However they are worded, all statements below give machine-learned estimates of the named method's results, not calculations or measurements. Some random noise has been added.

For a system consisting of Ge (Fd-3m) containing the Mo_i defect attached to a monovacancy with two P substituted in its first shell (remark: all defects neutral), the ML-HSE06 binding energy of the added interstitial is about 4.0 eV.
Question: For the Pt(111)/scheelite-type SrMoO4(001) interface after the addition of Zr impurities at 5.7e14 cm⁻² (remark: not checked against measurements), what is the work of separation (relaxed separated slabs minus the joined interface, per unit area, with the impurity on its preferred side) in ML-r2SCAN? Answer: 1.1 J/m2.
Method: ML-r2SCAN+rVV10; property: relaxed separation energy per unit area; structure: Pt(111) in contact with spinel-type MgAl2O4(001) across an interface containing 6.9e14 atoms/cm² of C (remark: this method failed a lab check: a work of adhesion's change between two substrates); value: 0.42 J/m².
For the Ir(111)/Ta2O5(111) (B-type pentoxide structure) interface with F at 0.38 monolayer coverage (remark: this method failed a lab check: a work of adhesion's change between two substrates), the work of separation at the ML-r2SCAN+rVV10 level of theory is 1.4 J/m².
In this work, the dopant segregation energy for one Al atom in an interstitial position at the interface of Mg (hcp) on Ge(001) (remark: an idealized interface) at the ML-r2SCAN level is -1.9 eV.
For one Br atom in place of a host O atom with a single Br atom replacing O as its nearest neighbour in InGaZnO4 (P2/m) (remark: all defects neutral), we find the ML-HSE06 pairwise binding energy to be about -0.7 eV.
The pairing energy (isolated neutral defects minus neutral pair, positive if bound) for a defect pair in Ge with one Cl atom in an interstitial position next to one Nb atom in place of a host Ge atom, according to ML-HSE06, is 2.19 eV.
Going by ML-r2SCAN, the work of separation for Rh(001) deposited over 3.0 atoms of Cr per square nanometre on polar orthorhombic hafnia-type HfO2(100) (remark: not checked against measurements) should be about 1.15 J/m².
